C22H14O (P-1) by ML-r2SCAN+rVV10 → energy of formation 0.02 eV per atom
Fd-3m LuRh2 (111) with a Pm-3m LaPd3 (111) overlayer by ML-r2SCAN+rVV10 (remark: this method failed a lab check) → work of separation 3.35 J/m²
R-3c Al2O3 (0001) with a Pm-3m SrTiO3 (110) overlayer by ML-r2SCAN+rVV10 (remark: this method failed a lab check) → work of separation 1.60 J/m²
Be(0001) on MgF2(110) (rutile structure) by ML-r2SCAN+rVV10 (remark: this method failed a lab check) → work of separation 0.40 J/m²